The numbers that follow are not calculations or measurements: all are machine-learned estimates of what the specified method would give. Some random noise has been added.

Based on ML-estimated r2SCAN meta-GGA, the work of separation (relaxed separated slabs minus the joined interface, per unit area, with the impurity on its preferred side) for iron(110) in contact with rock salt-structured calcium oxide (001) across an interface containing F at an areal density of 6.1 nm^-2 (remark: not checked against measurements) is estimated at 0.8 J m-2.
For the thallium(0001)/Ti-terminated 211 MAX-structured Ti2AlN(0001) interface with 3.0 atoms/nm² of S (remark: this method has passed no lab check, and failed one on pairs that react), the relaxed adhesion energy (work per area to split the interface, minimized over which surface keeps the impurity) expected from ML-estimated r2SCAN+rVV10 is about 1.56 J m-2.
Our ML-estimated r2SCAN meta-GGA estimate of the relaxed work of separation (impurity left on the energetically preferred surface) for aluminum(001) in contact with alumina(0001) (corundum type) across an interface containing C at a dose of 8.2e14 cm^-2 (remark: not checked against measurements) is 0.9 J m-2.
Within ML-estimated r2SCAN meta-GGA, the relaxed interfacial work of separation for a film of silver(111) on delafossite-structured PtCoO2(01-12) with 12.7 B atoms per square nanometre at the interface (remark: not checked against measurements) comes to 0.7 J m-2.
Checked the ML-estimated r2SCAN meta-GGA relaxed work of separation for hafnium oxide (001) (baddeleyite type) covered first with H at a coverage of 0.95 ML and then with silver(111) (remark: not checked against measurements) and got 0.26 J m-2.
For a system consisting of nickel monoaluminide (110) deposited over N at an areal density of 5.6 nm^-2 on Si-terminated 312 MAX-structured titanium silicon carbide (0001) (remark: this method has passed no lab check, and failed one on pairs that react), the ML-estimated r2SCAN+rVV10 interfacial work of separation (both surfaces relaxed, impurity retained by the one that binds it more strongly) is 2.37 J m-2.
Applied to a layer of osmium(0001) on a substrate of Pt-terminated delafossite-structured PtCoO2(0001) with an amount of P equivalent to 0.29 ML sandwiched between them (remark: not checked against measurements), ML-estimated r2SCAN meta-GGA gives the relaxed work of separation (cost per unit area of detaching the film, with the impurity on the more favourable face) as about 3.5 J m-2.
We report the ML-estimated r2SCAN meta-GGA work of separation after relaxation for niobium(110) on zirconia(210) (polar orthorhombic hafnia type) with 2.6 atoms/nm² of H between them (remark: not checked against measurements) as about 1.4 J m-2.
For reference, the ML-estimated r2SCAN+rVV10 interfacial work of separation for the nickel(111)/zirconia(001) (tetragonal zirconia type) junction incorporating 9.0e14 atoms/cm² of Cr (remark: this method failed a lab check: a work of adhesion's change between two substrates) is 2.3 J m-2.
